In2Pb2S5 (Cmcm, orthorhombic), temperature: 300 by ML-r²SCAN => mean lattice thermal conductivity with one isotope of each element at 300 K by the Boltzmann equation in r2SCAN 0.95 W/(m K)
Ti2CdCaS6 (P4_2mc, tetragonal), for T = 300 K by ML-r2SCAN+U => isotopically pure lattice thermal conductivity 1.39 W/(m K)
Zn3Se2S (Cc, monoclinic) by ML-r2SCAN+rVV10 => mean lattice thermal conductivity with one isotope of each element at 300 K by the Boltzmann equation in r2SCAN 15.9 W/(m K)
Ba2SiO4 (Pnma, orthorhombic), temperature: 300 by ML-r²SCAN => mean lattice thermal conductivity with one isotope of each element at 300 K by the Boltzmann equation in r2SCAN 1.13 W/(m K)
AgRuCl6 (C2), at 300 K by ML-r2SCAN+rVV10 => isotopically pure lattice thermal conductivity 1.04 W/(m K)
HgFr2Po2 (C2/m, monoclinic), for T = 300 K by ML-r2SCAN+rVV10 => isotopically pure lattice thermal conductivity 0.36 W/(m K)
AlCo2Ta2Sb (I-42d, tetragonal) by ML-r2SCAN+rVV10 => mean lattice thermal conductivity with one isotope of each element at 300 K by the Boltzmann equation in r2SCAN 19.3 W/(m K)
Pa2TlK3Te6 (C2/m, monoclinic) by ML-r2SCAN+rVV10 => mean lattice thermal conductivity with one isotope of each element at 300 K by the Boltzmann equation in r2SCAN 1.01 W/(m K)
CrCoNiO4 (P-62c, hexagonal), for T = 300 K by ML-r2SCAN+U => isotopically pure lattice thermal conductivity 41 W/(m K)
ZnGd2ON2 (Cmc21), temperature: 300 by ML-r²SCAN => mean lattice thermal conductivity with one isotope of each element at 300 K by the Boltzmann equation in r2SCAN 8.1 W/(m K)
LuBO3 (P2_1/m, monoclinic), for T = 300 K by ML-r²SCAN => isotopically pure lattice thermal conductivity 7.9 W/(m K)
InBiSr2S5 (Cmc2_1, orthorhombic), for T = 300 K by ML-r2SCAN+rVV10 => isotopically pure lattice thermal conductivity 1.49 W/(m K)
AlInSrS4 (P4/nbm, tetragonal) by ML-r²SCAN => mean lattice thermal conductivity with one isotope of each element at 300 K by the Boltzmann equation in r2SCAN 3.17 W/(m K)
perovskite CrSmO3, for T = 300 K by ML-r²SCAN => isotopically pure lattice thermal conductivity 9.5 W/(m K)
Pb4La2O7 (P-1) by ML-r²SCAN => mean lattice thermal conductivity with one isotope of each element at 300 K by the Boltzmann equation in r2SCAN 1.73 W/(m K)
CaTeO4 (P2/c), at 300 K by ML-r²SCAN => isotopically pure lattice thermal conductivity 5.0 W/(m K)
RhLuLa2O6 (P2_1/c, monoclinic), for T = 300 K by ML-r²SCAN => isotopically pure lattice thermal conductivity 4.1 W/(m K)
ordered Mg2Al0.5Ga0.5AgTe4 (C2/c, monoclinic) by ML-r²SCAN => mean lattice thermal conductivity with one isotope of each element at 300 K by the Boltzmann equation in r2SCAN 1.47 W/(m K)
Mn3V2Fe2Ge3F28 (P1), at 300 K by ML-r2SCAN+U => isotopically pure lattice thermal conductivity 1.36 W/(m K)
Sm3O7Ta (P2_1/c, monoclinic), temperature: 300 by ML-r²SCAN => mean lattice thermal conductivity with one isotope of each element at 300 K by the Boltzmann equation in r2SCAN 2.71 W/(m K)
CaCuO2 (P4/mmm), at 300 K by ML-r²SCAN => isotopically pure lattice thermal conductivity 10.4 W/(m K)
ReCdZn4Se7 (P2, monoclinic) by ML-r2SCAN+rVV10 => mean lattice thermal conductivity with one isotope of each element at 300 K by the Boltzmann equation in r2SCAN 3.8 W/(m K)
TlYLi6Sb4 (F-43m, cubic), for T = 300 K by ML-r2SCAN+rVV10 => isotopically pure lattice thermal conductivity 1.82 W/(m K)
Rb3AsTe3 (R3m, rhombohedral) by ML-r2SCAN+rVV10 => mean lattice thermal conductivity with one isotope of each element at 300 K by the Boltzmann equation in r2SCAN 0.33 W/(m K)
GeOCl2 (C2/m) by ML-r2SCAN+rVV10 => mean lattice thermal conductivity with one isotope of each element at 300 K by the Boltzmann equation in r2SCAN 1.52 W/(m K)
LiSiAsTe (Pca2_1, orthorhombic), for T = 300 K by ML-r2SCAN+rVV10 => isotopically pure lattice thermal conductivity 5.4 W/(m K)
AcHSe (P63/mmc), at 300 K by ML-r²SCAN => isotopically pure lattice thermal conductivity 9.7 W/(m K)
AgCuMgSiTe4 (I-4) by ML-r2SCAN+rVV10 => mean lattice thermal conductivity with one isotope of each element at 300 K by the Boltzmann equation in r2SCAN 2.26 W/(m K)
NaLaSr2F8 (I4/mmm, tetragonal) by ML-r²SCAN => mean lattice thermal conductivity with one isotope of each element at 300 K by the Boltzmann equation in r2SCAN 2.96 W/(m K)
KBaSbS4 (P21/m), at 300 K by ML-r2SCAN+rVV10 => isotopically pure lattice thermal conductivity 0.48 W/(m K)
CsKHfO3 (Cmcm), temperature: 300 by ML-r²SCAN => mean lattice thermal conductivity with one isotope of each element at 300 K by the Boltzmann equation in r2SCAN 2.59 W/(m K)
KAl5Zn9GeAs10 (P21/c) by ML-r2SCAN+rVV10 => mean lattice thermal conductivity with one isotope of each element at 300 K by the Boltzmann equation in r2SCAN 1.60 W/(m K)